Surrogate-model predictions for known or invented materials (not calculations).

We ran ML-DFT-r2SCAN on Zn₄CdSe₅ in P-42m and found that its electronic dielectric permittivity ε_el (r2SCAN meta-GGA) is 6.4.